ML-r²SCAN+rVV10 predicts that AlBaMgSiON glass (21.2 at.% Al, 9.2 at.% Ba, 8.7 at.% Mg, 6.9 at.% Si, 35.1 at.% O and 18.9 at.% N) (remark: a learned potential made the glass) has a formation energy per atom of -2.44 eV/atom.